Machine-learning estimates, not calculations

crystal; theory; remark; work of separation [J/m²]
film of cubic NiMnSb(110) on WC-type molybdenum phosphide (0001); surrogate r2SCAN+rVV10; -; 3.6
I-42d MgGeAs2(110) on I4/mmm Ba2ZnN2(001); surrogate r2SCAN+rVV10; -; 0.74
film of orthorhombic IrGe(001) on tetragonal CuAu(101); surrogate r2SCAN+rVV10; -; 2.4
film of tetragonal hafnium dihydride (112) on cubic magnesium stannide (110); surrogate r2SCAN+rVV10; this method failed a lab check: work of separation; 1.65